Ag2BeGeTe4 (I-4, no. 82) by ML-r2SCAN+rVV10 and r2SCAN => frequency of the strongest IR mode 427 1/cm
Y2TiS5 (Pnma, no. 62) by ML-DFT (r2SCAN) => frequency of the strongest IR mode 235 1/cm
Ba3MgVO6 (C2/c, no. 15) by ML-r2SCAN+U and HSE06 => frequency of the strongest IR mode 337 1/cm
Sr2Mn(PO4)2 (P21/c, no. 14) by ML-r2SCAN+U and HSE06 => frequency of the strongest IR mode 1039 1/cm
Rb2MgNb2Zn2O9 (R3m, no. 160) by ML-DFT (r2SCAN) => frequency of the strongest IR mode 400 1/cm
loellingite FeAs2 by ML-DFT (r2SCAN) => frequency of the strongest IR mode 278 1/cm
Ho(OH)3 (P63/m) by ML-DFT (r2SCAN) => frequency of the strongest IR mode 298 1/cm
Zr2O5 (C2, no. 5) by ML-DFT (r2SCAN) => frequency of the strongest IR mode 358 1/cm
LiY2Sb2IrS9 (Pc, no. 7) by ML-DFT (r2SCAN) => frequency of the strongest IR mode 223 1/cm
Ca2RhTaO6 (P21/c, no. 14) by ML-DFT (r2SCAN) => frequency of the strongest IR mode 572 1/cm
Sc2Al2PbSe4O15 (P3, no. 143) by ML-r2SCAN+rVV10 and r2SCAN => frequency of the strongest IR mode 629 1/cm
LiScGeS4 (I-42d, no. 122) by ML-DFT (r2SCAN) => frequency of the strongest IR mode 321 1/cm
Ba2YNbO6 (P4/n, no. 85) by ML-r2SCAN and HSE06 => frequency of the strongest IR mode 365 1/cm
Lu6Sn4O17 (P2/c, no. 13) by ML-DFT (r2SCAN) => frequency of the strongest IR mode 366 1/cm
TlPr2(CN2)2F3 (C2/c, no. 15) by ML-DFT (r2SCAN) => frequency of the strongest IR mode 2214 1/cm
AuAs2O6 (C2/c, no. 15) by ML-r2SCAN and HSE06 => frequency of the strongest IR mode 725 1/cm
AsSe2 (C2/m, no. 12) by ML-r2SCAN+rVV10 and r2SCAN => frequency of the strongest IR mode 50.9 1/cm
KRaAlSiO6 (R-3, no. 148) by ML-r2SCAN+U and HSE06 => frequency of the strongest IR mode 617 1/cm
LiScS2 (R-3m, no. 166) by ML-DFT (r2SCAN) => frequency of the strongest IR mode 235 1/cm
ordered Zr0.25Ti0.75O2 (P-1, no. 2) by ML-DFT (r2SCAN) => frequency of the strongest IR mode 387 1/cm
RbLuS2 (R-3m) by ML-r2SCAN+rVV10 and r2SCAN => frequency of the strongest IR mode 183 1/cm
MgMn11Cl3O16 (Pmm2, no. 25) by ML-DFT (r2SCAN) => frequency of the strongest IR mode 458 1/cm
K2Ge(BrO3)6 (P1) by ML-DFT (r2SCAN) => frequency of the strongest IR mode 690 1/cm
CsLuCr2O8 (P-1, no. 2) by ML-r2SCAN and HSE06 => frequency of the strongest IR mode 848 1/cm